Estimates, from a fitted model

# ML-estimated Poisson's ratio; ML-estimated ΔH_f [eV/atom]
Ti3Si0.36Ge0.64C2 is 0.20, -0.9
C0.9466WO0.0604 is 0.22, -0.24
Ba2O is 0.32, -1.9
V4Ti6Cl7N3 is 0.24, -1.5
monoclinic I2O7 [C2/c] is 0.22, -0.15
FeTiAsSe is 0.26, -0.76
Pt2HgS3 is 0.35, -0.37
Ti3Sn0.34Ge0.66C2 is 0.20, -0.9